Estimates for ideal, clean interfaces

## Fm-3m Au(110) on R-3c CaCO3(10-14)
surrogate r2SCAN+rVV10 results
remark: this method failed a lab check: work of separation
interface separation energy: 0.6 J/m2